Approximate values from a learned model for materials that may not exist (not first-principles results)

Nb(110) on B-terminated MgB2(0001) was studied in ML-r²SCAN+rVV10 (remark: this method failed a lab check), where its wetting angle θ equals 0 deg.

C12H26N6O8 in P-1 was studied in ML-r²SCAN+rVV10 shifted to the HSE06 gap, where its zero-frequency electronic refractive index equals 1.60.